Machine-learning estimates, not calculations

Q: What does ML-predicted r2SCAN+rVV10 give for an orthorhombic Ti6Ge5(011)/hexagonal La(0001) stack?
A: The work of separation per unit area is 2.5 J/m^2.

Task: estimate the ML-predicted r2SCAN+rVV10 result for P213 CoSi(100) on Immm Na2PtO2(001) (remark: this method failed a lab check: work of separation).
Answer: work of separation per unit area 0.79 J/m^2